Ca27Po2S25 (Immm) was studied in ML-r2SCAN shifted to the HSE06 gap, where its photon energy at which the direct absorption coefficient reaches 1 μm⁻¹ equals 2.99 eV.